Learned estimates of DFT results for materials that may not exist

- Ga<sub>2</sub>Si<sub>2</sub>Ni<sub>3</sub>W<sub>2</sub>O<sub>15</sub> (No. 5): ML-DFT-HSE06 predicted band-gap energy 2.09 eV
- GaMg<sub>2</sub>AgO<sub>4</sub> (No. 121): ML-GW (G₀W₀@HSE06) predicted band-gap energy 3.62 eV
- TaSbO<sub>4</sub> (No. 9): ML-G0W0 with spin-orbit coupling predicted band-gap energy 4.45 eV
- LiScTlCo2AgCl12 (P-1): ML-DFT-HSE06 predicted band-gap energy 1.38 eV
- LiCu8 (P-1): ML-DFT-HSE06 predicted band-gap energy 0.00 eV
- SrAg2F8 (C2/m): ML-DFT-HSE06 predicted band-gap energy 3.33 eV
- Lu<sub>2</sub>NiGeW<sub>9</sub>O<sub>34</sub> (No. 2): ML-DFT-HSE06 predicted band-gap energy 2.26 eV
- Ni<sub>2</sub>BaF<sub>6</sub> (No. 12): ML-DFT-HSE06 predicted band-gap energy 6.09 eV
- La4Ti3O12 (R-3): ML-DFT-HSE06 predicted band-gap energy 4.56 eV
- RhPdB<sub>6</sub> (No. 148): ML-DFT-HSE06 predicted band-gap energy 0.00 eV
- Y3RuO6 (R-3): ML-GW (G₀W₀@r2SCAN) predicted band-gap energy 1.76 eV
- Sm2Ru2O7 (I41md): ML-DFT-HSE06 (remark: 4f levels left out) predicted band-gap energy 1.18 eV
- ScMgCuS<sub>3</sub> (No. 160): ML-HSEsol predicted band-gap energy 1.94 eV
- BaHfSi₂O₇ (Pmm2, #25): ML-DFT-HSE06 predicted band-gap energy 6.59 eV
- Pt<sub>7</sub>PdLi<sub>16</sub>Se<sub>16</sub> (No. 57): ML-DFT-HSE06 predicted band-gap energy 1.33 eV
- Al<sub>15</sub>Cu<sub>16</sub>SbSe<sub>16</sub>Te<sub>16</sub> (No. 5): ML-HSEsol predicted band-gap energy 1.66 eV
- ScBr<sub>3</sub> (No. 167): ML-G0W0 with spin-orbit coupling predicted band-gap energy 4.58 eV
- Cu3BaIr2O9 (P21/c): ML-DFT-HSE06 predicted band-gap energy 0.32 eV
- S<sub>12</sub>SiAg<sub>20</sub> (No. 197): ML-G0W0 with spin-orbit coupling predicted band-gap energy 1.32 eV
- AcLi<sub>3</sub>P<sub>2</sub> (No. 164): ML-DFT-HSE06 predicted band-gap energy 1.17 eV
- Na<sub>2</sub>AsF<sub>5</sub> (No. 14): ML-DFT-HSE06 predicted band-gap energy 6.66 eV
- Cs6Rb4Sr5Li5Cl25 (Cmc21): ML-DFT-HSE06 predicted band-gap energy 6.24 eV
- Cs<sub>4</sub>SeF<sub>2</sub> (No. 63): ML-DFT-HSE06 predicted band-gap energy 2.84 eV
- Er6CrTe10Pt8O38 (P21/c): ML-DFT-HSE06 (remark: 4f levels left out) predicted band-gap energy 1.91 eV
- C10H8Br2N2S2Sn (C2/c): ML-DFT-HSE06 predicted band-gap energy 3.18 eV
- K<sub>8</sub>H<sub>3</sub>Cl<sub>4</sub>F (No. 166): ML-DFT-HSE06 predicted band-gap energy 5.22 eV
- Ag<sub>10</sub>Al<sub>3</sub>Li<sub>5</sub>Se<sub>12</sub> (No. 1): ML-DFT-HSE06 predicted band-gap energy 1.76 eV
- Ba<sub>4</sub>BiAs<sub>4</sub>P<sub>2</sub>Pd<sub>2</sub> (No. 99): ML-DFT-HSE06 predicted band-gap energy 0.00 eV
- PuY<sub>2</sub>Na<sub>2</sub>S<sub>6</sub> (No. 12): ML-DFT-HSE06 predicted band-gap energy 2.05 eV
- C<sub>2</sub>H<sub>4</sub>N<sub>8</sub>O<sub>2</sub>Rb<sub>2</sub> (No. 14): ML-DFT-HSE06 predicted band-gap energy 5.45 eV
- RbAgZrS3 (Cmcm): ML-HSE06 with spin-orbit coupling predicted band-gap energy 1.58 eV
- PbSr<sub>2</sub>F<sub>8</sub> (No. 8): ML-DFT-HSE06 predicted band-gap energy 4.44 eV